Calculated results with some random noise added

approximate HSE06 predicts that Bi on Si's site next to N on Si's site in silicon has a binding energy of the pair in charge state 0 of 1.84 eV.